Calculated results with some random noise added

{"formula": "CuAu-type InGaAs2", "case": "Si dopant on an In site next to a Si dopant on a Ga site, chemically ordered alloy", "xc": "approximate HSE06 hybrid DFT", "remark": "Si_Ga–Si_In(+2) can rearrange into a lower defect", "binding energy (Si(Ga)^+1 + Si(In)^+1 → (Si(Ga)-Si(In))^+2, energy cost of separating the pair) [eV]": -0.64}
{"formula": "diamond cubic silicon", "case": "substitutional C impurity next to a substitutional C impurity", "xc": "approximate HSE06 hybrid DFT", "binding energy (C(Si)^0 + C(Si)^0 + 2 e⁻ → (C(Si)-C(Si))^-2, energy cost of separating the pair) [eV]": -0.86}
{"formula": "baddeleyite-type hafnium oxide", "case": "Zr dopant on a Hf site next to a Lu dopant on a Hf site", "xc": "approximate HSE06 hybrid DFT", "binding energy (Lu(Hf)^0 + Zr(Hf)^0 → (Lu(Hf)-Zr(Hf))^0, energy cost of separating the pair) [eV]": -0.27}
{"formula": "α-quartz germanium dioxide", "sg": "P3_121", "case": "Al dopant on a Ge site next to an Al dopant on a Ge site", "xc": "approximate HSE06 hybrid DFT", "binding energy (Al(Ge)^-1 + Al(Ge)^-1 → (Al(Ge)-Al(Ge))^-2, energy cost of separating the pair) [eV]": -1.04}
{"formula": "4H-SiC", "sg": "P63mc", "case": "Be on Si's site next to P on Si's site", "xc": "approximate HSE06 hybrid DFT", "binding energy (neutral pair from neutral constituents, energy cost of separating the pair) [eV]": 3.05}
{"formula": "alpha-Al2O3", "sg": "R-3c", "case": "C on Al's site next to Ga on Al's site", "xc": "approximate HSE06 hybrid DFT", "binding energy (neutral pair from neutral constituents, energy cost of separating the pair) [eV]": -0.39}
{"formula": "C", "sg": "Fd-3m", "case": "vacancy of C next to interstitial H", "xc": "approximate HSE06 hybrid DFT", "remark": "v_C–H_i(-3) may not be converged", "binding energy (V(C)^-2 + H(i)^-1 → (V(C)-H(i))^-3, energy cost of separating the pair) [eV]": 5.01}
{"formula": "HZO", "sg": "Pc", "case": "W dopant on a Hf site next to a Si dopant on a Hf site, chemically ordered alloy", "xc": "approximate HSE06 hybrid DFT", "binding energy (Si(Hf)^0 + W(Hf)^+1 → (Si(Hf)-W(Hf))^+1, energy cost of separating the pair) [eV]": 0.51}
{"formula": "B4 zinc oxide", "case": "F dopant on an O site next to an Ag dopant on a Zn site", "xc": "approximate HSE06 hybrid DFT", "binding energy (n-type limit, E_F = E_c, energy cost of separating the pair) [eV]": 1.08}
{"formula": "α-tin monoxide", "sg": "P4/nmm", "case": "O monovacancy next to an In dopant on a Sn site", "xc": "approximate HSE06 hybrid DFT", "binding energy (n-type limit, E_F = E_c, energy cost of separating the pair) [eV]": 0.18}
{"formula": "zinc telluride", "sg": "F-43m", "case": "Zn monovacancy next to a P dopant on a Te site", "xc": "approximate HSE06 hybrid DFT", "remark": "P_Te–v_Zn can rearrange into a lower defect", "binding energy (n-type limit, E_F = E_c, energy cost of separating the pair) [eV]": -1.12}
{"formula": "β-gallium oxide", "case": "Zn dopant on a Ga site next to a Ca dopant on a Ga site", "xc": "approximate HSE06 hybrid DFT", "binding energy (neutral pair from neutral constituents, energy cost of separating the pair) [eV]": 0.61}
{"formula": "baddeleyite (zirconia)", "case": "Sc dopant on a Zr site next to a F dopant on an O site", "xc": "approximate HSE06 hybrid DFT", "binding energy (neutral pair from neutral constituents, energy cost of separating the pair) [eV]": 4.84}
{"formula": "zinc-blende ZnS", "sg": "F-43m", "case": "Cl on S's site next to a vacancy of S", "xc": "approximate HSE06 hybrid DFT", "remark": "the host may rearrange around Cl_S–v_S(0)", "binding energy (Cl(S)^+1 + V(S)^-1 → (Cl(S)-V(S))^0, energy cost of separating the pair) [eV]": 0.88}
{"formula": "zinc-blende SiGe", "case": "Ge monovacancy next to an As dopant on a Si site, chemically ordered alloy", "xc": "approximate HSE06 hybrid DFT", "remark": "As_Si–v_Ge(0) can rearrange into a lower defect; v_Ge(0) can rearrange into a lower defect", "binding energy (neutral pair from neutral constituents, energy cost of separating the pair) [eV]": 2.12}
{"formula": "2H-tungsten diselenide", "case": "H at an interstitial site next to an O dopant on a Se site", "xc": "approximate HSE06 hybrid DFT", "binding energy (neutral pair from neutral constituents, energy cost of separating the pair) [eV]": 0.22}
{"formula": "bixbyite In2O3", "sg": "Ia-3", "case": "Mg on In's site next to a vacancy of In", "xc": "approximate HSE06 hybrid DFT", "remark": "the host may rearrange around Mg_In–v_In(+1); the host may rearrange around v_In(+1)", "binding energy (Mg(In)^0 + V(In)^+1 → (Mg(In)-V(In))^+1, energy cost of separating the pair) [eV]": 1.05}
{"formula": "hexagonal lanthanum oxide", "case": "O monovacancy next to a Sr dopant on a La site", "xc": "approximate HSE06 hybrid DFT", "binding energy (Sr(La)^-1 + V(O)^+2 → (Sr(La)-V(O))^+1, energy cost of separating the pair) [eV]": 0.26}